Machine-learning estimates for possibly hypothetical materials:

We ran ML-r2SCAN+rVV10 on K(110) on Y2SiO5(−111) (X2 oxyorthosilicate structure) (remark: this method failed a lab check) and found that its interface separation energy is 0.55 J m-2. We ran ML-r2SCAN+rVV10 on Au(001) on Fe2P-type Pd2Si(0001) (remark: this method failed a lab check) and found that its interface separation energy is 2.57 J m-2. When Ru(0001) on B-type pentoxide-type Ta2O5(111) is calculated with ML-r2SCAN+rVV10 (remark: this method failed a lab check), the interface separation energy is 1.50 J m-2. We ran ML-r2SCAN+rVV10 on Sb(0001) on B-terminated aluminium diboride-type MgB2(0001) (remark: this method failed a lab check) and found that its interface separation energy is 1.34 J m-2.